# Surrogate-model predictions for materials that may not exist (not calculations)

[ML-DFT-r2SCAN] As₂Si₅ (C2/m): average electron effective mass = 0.33 m₀
[ML-DFT-r2SCAN] AuNi/a-SiO₂ gate stack (remark: a learned potential made the glass): unrelaxed W_sep = 0.13 J/m²
[ML-DFT-r2SCAN] Y3Cu4Al7 (C2/m): plasma frequency = 3.64 eV
[ML-r²SCAN+rVV10] amorphous As32S47Se21 (remark: a learned potential made the glass): density = 3.36 g/cm3
[ML-DFT-HSE06] HfK₂O₃SeZn (Cm): predicted VBM–CBM gap = 3.66 eV
[ML-r²SCAN with HSE06 band edges] K₂S₅Zn₂Zr (Cmc2₁), zinc monovacancy (remark: further charges may be stable): ε(0/−) − Ev = 0.68 eV
[ML-DFT-r2SCAN] CSY₂ (R-3m), at 300 K: lattice thermal conductivity κ_pure of isotopically pure material = 13.0 W/(m·K)
[ML-r²SCAN with HSE06 band edges] RhIn/N-terminated diamond(100) Schottky junction (remark: this method failed a lab check): Schottky barrier height for electrons = 3.38 eV
[ML-DFT-r2SCAN] Ho2Sn2O7 (Cm): effective mass of a hole (m*h) = 2.72 m₀
[ML-r²SCAN+rVV10] HgIn₄NiS₈ (P-4): E_f = -0.58 eV/atom
[ML-DFT-r2SCAN] Ni₃Sb/CdS(0001) Schottky junction: specific interface energy γi = 0.53 J/m²
[ML-r²SCAN+rVV10] CaHgO₂ (P-4m2): modulus of rigidity (G) = 9.8 GPa
[ML-r²SCAN+D3] non-crystalline Te₀.₈₁Sb₀.₁₉ (remark: a learned potential made the glass): formation energy per atom = 0.05 eV/atom
[ML-DFT-r2SCAN] Fe₃Ga₆K₂Ni (Cmmm): E_f = -0.08 eV/atom
[ML-DFT-HSE06] NaGa4F12 (Im-3): predicted VBM–CBM gap = 0.00 eV
[ML-r²SCAN+U] YAlWO6 (Cc): modulus of rigidity (G) = 78 GPa
[ML-r²SCAN with HSE06's shift] amorphous Al43La28Zr21Ti8 oxide (remark: a learned potential made the glass; this method failed a lab check): predicted Eg (Tauc) = 4.74 eV
[ML-r²SCAN+rVV10] non-crystalline carbon-hydrogen (58 at.% C and 42 at.% H, density 2.306 g/cm³) (remark: a learned potential made the glass): formation energy per atom = 0.24 eV/atom
[ML-r²SCAN+D3] non-crystalline Se₀.₄₄Ge₀.₂₇Te₀.₁₇Al₀.₁₂ (remark: a learned potential made the glass): predicted electronic gap not counting tail states = 1.47 eV
[ML-r²SCANh] TiNbSbO6 (Pmna): ε(0) = 62.9
[ML-DFT-r2SCAN] AlCa₄Ga₇O₁₆ (Pmn2₁): ε∞ = 3.48
[ML-DFT-HSE06] BeP₂ (P2₁/c), substitutional lithium impurity at the beryllium site (remark: further charges may be stable): ε(0/−) − Ev = 0.14 eV
[ML-DFT-r2SCAN] Ba₃CaO₁₂Zr₄ (Pm): effective mass of a hole (m*h) = 3.21 m₀
[ML-DFT-r2SCAN] BaSrMgAg (Amm2): plasma frequency = 3.10 eV
[ML-r²SCAN+rVV10] WSe₂ monolayer/In(001) interface: unrelaxed work of adhesion = 0.37 J/m²
[ML-DFT-r2SCAN] Bi₂PaSU₂ (P-62m), (11-21)-oriented surface: work function φ = 3.49 eV
[ML-r²SCAN+rVV10] La2Cu5Zn12 (R-3m): bulk modulus K = 102 GPa
[ML-DFT-r2SCAN] NiCuZn2 (I4/mmm), (116) surface: surface energy σ = 1.57 J/m²
[ML-DFT-r2SCAN] Pt (Fm-3m), dilute Te impurity: solution energy relative to the elemental solute = 0.65 eV
[ML-DFT-r2SCAN] amorphous Al96Mg4 oxynitride with 20% N (remark: a learned potential made the glass): formation energy per atom = -2.67 eV/atom
[ML-DFT-r2SCAN] Gd₂S₄Sn (I-42d), (100)-oriented surface: surface energy σ = 0.50 J/m²
[ML-DFT-r2SCAN] AlLiO₈TeW (P2): modulus of rigidity (G) = 82 GPa